At the ML-DFT (r2SCAN) level, hexagonal Ti2Sr3Sb2O12 (P-62c, no. 190) shows an elastic tensor component C44 of 67.8 GPa.
At the ML-r²SCAN+rVV10 level, monoclinic C8H18N4O6 (P2_1/c, no. 14) shows a volume per atom of 8.02 Å³ per atom.
At the ML-HSE06 + spin-orbit coupling level, the Al0.3125In0.6875P–In0.5Ga0.5As0.5625P0.4375 heterointerface, pseudomorphic on InP(001) shows a predicted band gap E_g of In0.6875Al0.3125P of 1.83 eV.
According to ML-r²SCAN+rVV10 with HSE06 band edges, a SrRuO3(010) (Pnma) contact on ZnF2(100) (P4_2/mnm), coincidence cell 2 (remark: this method failed a lab check) has a Schottky barrier Φ_p of 4.60 eV.